Estimates for ideal, clean interfaces

compound; theory; remark; work of separation [J/m²]
orthorhombic La2TiO5(100)/cubic ScF3(110); estimated r2SCAN+rVV10; -; 1.9
cubic LiH(100)/tetragonal CuBS2(110); estimated r2SCAN+rVV10; -; 0.38
cubic PaIr3(100)/tetragonal V5Si3(101); estimated r2SCAN+rVV10; -; 5.57
tetragonal TiAlN2(110) [rock salt (100)]/cubic RbCl(100); estimated r2SCAN+rVV10; this method failed a lab check: work of separation; 0.36
tetragonal MnIr(112)/orthorhombic YF3(010); estimated r2SCAN+rVV10; this method failed a lab check: work of separation; 0.6
R-3m B13C2(0001) on P63mc AlN(11-20); estimated r2SCAN+rVV10; this method failed a lab check: work of separation; 3.36
hexagonal ZrNi3(10-11)/cubic MgSe(100); estimated r2SCAN+rVV10; this method failed a lab check: work of separation; 1.73
Pnma Ni2Ge(001) on Pbcn MgNb2O6(100); estimated r2SCAN+rVV10; this method failed a lab check: work of separation; 1.41
cubic YRh2(110)/rhombohedral KLaO2(10-14); estimated r2SCAN+rVV10; this method failed a lab check: work of separation; 1.39
Im-3m Ta(111) on I4/mcm TlSe(100); estimated r2SCAN+rVV10; this method failed a lab check: work of separation; 2.84
cubic Co2FeAl(110)/cubic HgPo(110); estimated r2SCAN+rVV10; -; 2
P6/mmm AlB2(0001) on Fd-3m Si(100); estimated r2SCAN+rVV10; this method failed a lab check: work of separation; 2.33
tetragonal Ta2Ni(110)/cubic Pd(111); estimated r2SCAN+rVV10; -; 5.64
cubic CrN(100)/orthorhombic Sr3Sn2O7(100); estimated r2SCAN+rVV10; -; 1.22
orthorhombic TiB(001)/cubic LuPd(100); estimated r2SCAN+rVV10; -; 3.8
Re(0001) on ZrN(001) (rock salt structure); estimated r2SCAN+rVV10; this method has passed no lab check, and failed one on pairs that react; 3.12